Machine-learning estimates, not calculations

At the ML-HSE level, a defect pair of a substitutional sulfur impurity at the oxygen site and a substitutional copper impurity at the hafnium site in monoclinic HfO2 [No. 14] shows a binding energy Eb (Fermi energy at mid-gap, positive = bound) of 1.94 eV.
At the ML-r²SCAN level, bromine hopping between interstitial positions in rhombohedral LiTaO3 (q = -1) shows a migration barrier of 1.11 eV.
At the ML-HSE level, a defect pair of a substitutional lanthanum impurity at the gallium site and a substitutional boron impurity at the gallium site in GaN (remark: shallow levels aren't counted) shows an E(0/+1) - E_VBM of 0.52 eV.
According to ML-HSE, a defect pair of an interstitial sodium atom and a substitutional aluminum impurity at the zirconium site in monoclinic ZrO2 [No. 14] has a binding energy Eb (Al_{Zr}′ + Na_{i}• -> (Al_{Zr}–Na_{i})×, positive = bound) of 0.98 eV.
At the estimated HSE level, Ni on Ge's site next to Zr on Ge's site in alpha-quartz GeO2 [P3121] (remark: shallow levels aren't counted) shows an E(−2/−1) - E_VBM of 3.31 eV.
According to estimated HSE, Be on Ge's site next to Sn on Ge's site in diamond-cubic Ge [Fd-3m] has a binding energy Eb (neutral pair from neutral constituents, positive = bound) of 0.01 eV.
At the estimated HSE level, a defect pair of an interstitial hydrogen atom and a substitutional platinum impurity at the carbon site in 4H-SiC [No. 186] shows a binding energy Eb (Pt_{C}• + H_{i}• -> (Pt_{C}–H_{i})••, positive = bound) of 0.61 eV.
According to surrogate HSE, a defect pair of interstitial oxygen and an interstitial lithium atom in A-type La2O3 has a binding energy Eb (Li_{i}• + O_{i}′′ -> (Li_{i}–O_{i})′, positive = bound) of 0.71 eV.